Surrogate-model predictions

At the ML-r²SCAN+rVV10 level, orthorhombic Ir2Si (001) grown on tetragonal Hf3Te2 (001) shows an interface separation energy of 0.97 J m⁻².
At the ML-r²SCAN+rVV10 level, rhombohedral Ni3Se2 (10-11) grown on tetragonal AgAlSe2 (101) (remark: this method failed a lab check: work of separation) shows an interface separation energy of 0.59 J m⁻².
According to ML-r²SCAN+rVV10, I4/mmm Pt2Si(101) on Fddd RuAl2(001) (remark: this method failed a lab check: work of separation) has an interface separation energy of 3.14 J m⁻².
At the ML-r²SCAN+rVV10 level, Fm-3m K2SiF6(111) on P-3m1 MgBr2(0001) shows an interface separation energy of 0.18 J m⁻².